{"compound": "Ga2Ir4FeZn", "space_group": "P4/mmm", "method": "ML-r2SCAN", "worst-axis ρ0λ [×10⁻¹⁶ Ω m²]": 23.2}
{"compound": "Pt12Pd3Sb", "space_group": "P4/mmm", "method": "ML-r2SCAN", "worst-axis ρ0λ [×10⁻¹⁶ Ω m²]": 12.9}
{"compound": "BeTaSi2", "space_group": "P4/nmm", "method": "ML-r2SCAN", "worst-axis ρ0λ [×10⁻¹⁶ Ω m²]": 20.9}
{"compound": "Pd2Cu8CoIn7Ca3", "space_group": "I4mm", "method": "ML-r2SCAN", "worst-axis ρ0λ [×10⁻¹⁶ Ω m²]": 25.7}
{"compound": "Mn2ScGe2", "space_group": "I4/mmm", "method": "ML-r2SCAN", "worst-axis ρ0λ [×10⁻¹⁶ Ω m²]": 26.2}
{"compound": "cupric selenide (CuSe)", "space_group": "R-3m", "method": "ML-r²SCAN+rVV10", "worst-axis ρ0λ [×10⁻¹⁶ Ω m²]": 35.1}
{"compound": "Co5ScY2Ge2", "space_group": "P4/mbm", "method": "ML-r2SCAN", "worst-axis ρ0λ [×10⁻¹⁶ Ω m²]": 55}
{"compound": "Sc8SiSe4O3", "space_group": "R-3m", "method": "ML-r2SCAN", "worst-axis ρ0λ [×10⁻¹⁶ Ω m²]": 45.0}
{"compound": "V2Sr2AsSi", "space_group": "P-6m2", "method": "ML-r2SCAN", "worst-axis ρ0λ [×10⁻¹⁶ Ω m²]": 235}
{"compound": "Ir2Co2Ga9YBa4", "space_group": "Fmmm", "method": "ML-r2SCAN", "worst-axis ρ0λ [×10⁻¹⁶ Ω m²]": 72}
{"compound": "Nd5Si3B", "space_group": "P63/mcm", "method": "ML-r2SCAN", "worst-axis ρ0λ [×10⁻¹⁶ Ω m²]": 48.2}
{"compound": "La6VPt2", "space_group": "P21/c", "method": "ML-r2SCAN", "worst-axis ρ0λ [×10⁻¹⁶ Ω m²]": 38.4}
{"compound": "Rh4SnGa7", "space_group": "P4/nmm", "method": "ML-r2SCAN", "worst-axis ρ0λ [×10⁻¹⁶ Ω m²]": 39.6}
{"compound": "Ru4Pd3In4Ta4Sr", "space_group": "P4mm", "method": "ML-r2SCAN", "worst-axis ρ0λ [×10⁻¹⁶ Ω m²]": 107}
{"compound": "Mg3Ir2In9", "space_group": "Immm", "method": "ML-r2SCAN", "worst-axis ρ0λ [×10⁻¹⁶ Ω m²]": 25.3}
{"compound": "GaZn5Fe6", "space_group": "Immm", "method": "ML-r2SCAN", "worst-axis ρ0λ [×10⁻¹⁶ Ω m²]": 16.8}
{"compound": "Mn7VAs7Ru17", "space_group": "P4/mmm", "method": "ML-r2SCAN", "worst-axis ρ0λ [×10⁻¹⁶ Ω m²]": 33.1}
{"compound": "Ag10YSr", "space_group": "Pmmm", "method": "ML-r2SCAN", "worst-axis ρ0λ [×10⁻¹⁶ Ω m²]": 19.8}
{"compound": "Pt2SrAs2", "space_group": "P21/c", "method": "ML-r2SCAN", "worst-axis ρ0λ [×10⁻¹⁶ Ω m²]": 43.0}
{"compound": "PtPdGe2", "space_group": "Pmn21", "method": "ML-r2SCAN", "worst-axis ρ0λ [×10⁻¹⁶ Ω m²]": 21.6}
{"compound": "RhZn3Cs2F12", "space_group": "R-3m", "method": "ML-r2SCAN", "worst-axis ρ0λ [×10⁻¹⁶ Ω m²]": 432}
{"compound": "Ag3Co3Ga5Er3Y12", "space_group": "I4/mmm", "method": "ML-r2SCAN", "worst-axis ρ0λ [×10⁻¹⁶ Ω m²]": 74}
{"compound": "Bi4AuSe3", "space_group": "P2/c", "method": "ML-r2SCAN", "worst-axis ρ0λ [×10⁻¹⁶ Ω m²]": 31.2}
{"compound": "Mg6AgIn2", "space_group": "P-62m", "method": "ML-r2SCAN", "worst-axis ρ0λ [×10⁻¹⁶ Ω m²]": 17.6}